Estimates from a network trained on simulations for possibly hypothetical materials (not calculations)

When P6222 NbSi2(10-10) on R32 Ga7Te10(01-12) is calculated with ML-r2SCAN+rVV10 with HSE06 band edges (remark: this method failed a lab check), the p-type Schottky barrier is 0.63 eV. We ran ML-r2SCAN+rVV10 with HSE06 band edges on the Mo2C(101) [Pbcn]/HfSiO4(101) [I41/amd] contact (remark: this method failed a lab check) and found that its p-type Schottky barrier is 4.35 eV. We ran ML-r2SCAN+rVV10 with HSE06 band edges on Im-3m Fe(100) on F-43m BN(100) (remark: this method failed a lab check) and found that its p-type Schottky barrier is 2.69 eV. When the Nb5N6(0001) [P63/mcm]/TeO2(101) [P41212] contact is calculated with ML-r2SCAN+rVV10 with HSE06 band edges (remark: this method failed a lab check), the p-type Schottky barrier is 2.93 eV. When the Li(100) [Im-3m]/PbSe(100) [Fm-3m] contact is calculated with ML-r2SCAN+rVV10 with HSE06 band edges (remark: this method failed a lab check), the p-type Schottky barrier is 0.72 eV. We ran ML-r2SCAN+rVV10 with HSE06 band edges on the Nb3Pt(100) [Pm-3n]/HfSe3(10-1) [P21/m] contact, coincidence cell 2 (remark: this method failed a lab check) and found that its p-type Schottky barrier is 0.55 eV. When Fd-3m NdMg2(110) on Pca21 HfO2(110) is calculated with ML-r2SCAN+rVV10 with HSE06 band edges (remark: this method failed a lab check; 4f levels left out), the p-type Schottky barrier is 4.63 eV. We ran ML-r2SCAN+rVV10 with HSE06 band edges on the Ag(111) [Fm-3m]/Ar(111) [Fm-3m] contact (remark: this method failed a lab check) and found that its p-type Schottky barrier is 6.73 eV. We ran ML-r2SCAN+rVV10 with HSE06 band edges on the YGe(001) [Cmcm]/BN(0001) [P63/mmc] contact (remark: this method failed a lab check) and found that its p-type Schottky barrier is 4.17 eV. We ran ML-r2SCAN+rVV10 with HSE06 band edges on Fm-3m HoTe(100) on R-3 ZnTiO3(0001) (remark: this method failed a lab check; 4f levels left out) and found that its p-type Schottky barrier is 4.14 eV. When the NbIr3(110) [Pm-3m]/AlSb(100) [F-43m] contact is calculated with ML-r2SCAN+rVV10 with HSE06 band edges (remark: this method failed a lab check), the p-type Schottky barrier is 0.39 eV. We ran ML-r2SCAN+rVV10 with HSE06 band edges on the MoSi2(001) [I4/mmm]/InFeP2(112) [P-4m2] [zincblende (110)] contact (remark: this method failed a lab check) and found that its p-type Schottky barrier is 0.76 eV. When the ScAl3(110) [Pm-3m]/RbLuSe2(0001) [R-3m] contact is calculated with ML-r2SCAN+rVV10 with HSE06 band edges (remark: this method failed a lab check), the p-type Schottky barrier is 0.00 eV. When the Ni2B(101) [I4/mcm]/Bi2Al4O9(001) [Pbam] contact is calculated with ML-r2SCAN+rVV10 with HSE06 band edges (remark: this method failed a lab check), the p-type Schottky barrier is 2.26 eV. When Cmcm CaTi2O4(001) on P42/mnm MgTa2O6(101) is calculated with ML-r2SCAN+rVV10 with HSE06 band edges (remark: this method failed a lab check), the p-type Schottky barrier is 4.06 eV. We ran ML-r2SCAN+rVV10 with HSE06 band edges on the C(0001) [P63/mmc]/NaTmS2(10-14) [R-3m] contact (remark: this method failed a lab check; 4f levels left out) and found that its p-type Schottky barrier is 1.16 eV. We ran ML-r2SCAN+rVV10 with HSE06 band edges on the TiSi2(021) [Cmcm]/GdNbO4(010) [C2/c] contact (remark: this method failed a lab check; 4f levels left out) and found that its p-type Schottky barrier is 4.53 eV. When the LaMg(110) [Pm-3m]/MoSe2(0001) [P63/mmc] contact is calculated with ML-r2SCAN+rVV10 with HSE06 band edges (remark: this method failed a lab check), the p-type Schottky barrier is 0.89 eV. We ran ML-r2SCAN+rVV10 with HSE06 band edges on the TiAl3(001) [I4/mmm]/AlAs(110) [F-43m] contact (remark: this method failed a lab check) and found that its p-type Schottky barrier is 1.18 eV. We ran ML-r2SCAN+rVV10 with HSE06 band edges on the TiSe2(0001) [P-3m1]/SrTe(100) [Fm-3m] contact (remark: this method failed a lab check) and found that its p-type Schottky barrier is -0.02 eV. When Pm-3m MgAg(100) on P-3m1 Pr2O2Se(01-11) is calculated with ML-r2SCAN+rVV10 with HSE06 band edges (remark: this method failed a lab check; 4f levels left out), the p-type Schottky barrier is 2.35 eV. We ran ML-r2SCAN+rVV10 with HSE06 band edges on the LiGa(111) [Fd-3m]/GaN(10-10) [P63mc] contact, coincidence cell 3 (remark: this method failed a lab check) and found that its p-type Schottky barrier is 2.18 eV. We ran ML-r2SCAN+rVV10 with HSE06 band edges on the Sb2Te(0001) [P-3m1]/TiPtSn(100) [F-43m] contact (remark: this method failed a lab check) and found that its p-type Schottky barrier is 0.56 eV. We ran ML-r2SCAN+rVV10 with HSE06 band edges on the NdS(100) [Fm-3m]/InN(11-20) [P63mc] contact, coincidence cell 3 (remark: this method failed a lab check; 4f levels left out) and found that its p-type Schottky barrier is 1.48 eV.